Formula, Symmetry, Method, Result
orthorhombic SrCa2S3, "Cmmm, #65", ML-PBEsol+U, ε∞ 4.78
monoclinic RbTlGa2Te3, "P2/m, #10", ML-DFT-r2SCAN, r2SCAN high-frequency relative permittivity 8.3
tetragonal RaSrTi2O6, "P4/mmm, #123", ML-r2SCANh, ε∞ 5.50
Sn15VO32, I4/mcm, ML-DFT-HSE06, ε∞ 4.15
C20H12O5W, P-1, ML-DFT-r2SCAN, ε∞ 3.32
monoclinic Mg2ZnNiO4, "P2/m, #10", ML-DFT-HSE06, ε∞ 3.71
tetragonal Ca2AlNbO6, "I4/m, #87", ML-DFT-HSE06, ε∞ 4.03
C11H9NO4, P-1, ML-DFT-r2SCAN, ε∞ 3.07
Rb3GaF6, P-1, ML-DFT-r2SCAN, ε∞ 2.05
rhombohedral Sr6YAl(BO3)6, "R-3, #148", ML-DFT-r2SCAN, r2SCAN high-frequency relative permittivity 3.02
Sr3Pb2O5, Immm, ML-DFT-r2SCAN, ε∞ 5.46
orthorhombic Y3ReO7, "C222_1, #20", ML-r2SCAN and HSE06, ε∞ 4.39
TaPO5, P42/nmc, ML-DFT-r2SCAN, ε∞ 3.68
triclinic FrAuH3, "P-1, #2", ML-DFT-r2SCAN, ε∞ 3.78
cubic Ga2SiF6, "Fm-3m, #225", ML-DFT-HSE06, ε∞ 2.57
monoclinic Lu11Y5O24, "C2, #5", ML-DFT-r2SCAN, ε∞ 3.81
Nowotny–Juza LiMgAs, -, ML-DFT-r2SCAN, ε∞ 6.89
monoclinic Sc4Ti4TeO16, "P2_1/c, #14", ML-DFT-HSE06, ε∞ 4.83
hexagonal Na2O2, "P-62m, #189", ML-DFT-HSE06, ε∞ 2.31
monoclinic Te2N, "P2_1, #4", ML-r2SCAN and r2SCAN+rVV10, ε∞ 13.9
monoclinic Ba2V3O9, "P2_1, #4", ML-DFT-HSE06, ε∞ 3.62
tetragonal Ti2FePdBi2, "I-42d, #122", ML-DFT-r2SCAN, ε∞ 23.6
monoclinic BaSr2CdGa2Te7, "P2_1/c, #14", ML-r2SCAN and r2SCAN+rVV10, ε∞ 7.37
triclinic Rb2Ga3BiTeSe6, "P1, #1", ML-DFT-HSE06, ε∞ 5.73
rhombohedral Mg3Al4C4S, "R-3m, #166", ML-DFT-HSE06, ε∞ 6.71
monoclinic K3RbAlGa3O8, "P2_1, #4", ML-DFT-r2SCAN, r2SCAN high-frequency relative permittivity 2.81
tetragonal AgCd2CoO4, "I-42m, #121", ML-DFT-r2SCAN, ε∞ 7.52
hexagonal Rb3MgTiBr9, "P6_322, #182", ML-DFT-r2SCAN, r2SCAN high-frequency relative permittivity 3.36
rhombohedral MgNi3O7·3H2O, "R-3, #148", ML-DFT-HSE06, ε∞ 4.11
tetragonal Ba2SnO4, "P4_2/ncm, #138", ML-DFT-r2SCAN, ε∞ 3.95
rhombohedral CaSnSe2, "R-3m, #166", ML-DFT-r2SCAN, ε∞ 9.3
orthorhombic Al4N2O3, "Pnnm, #58", ML-DFT-r2SCAN, r2SCAN high-frequency relative permittivity 3.18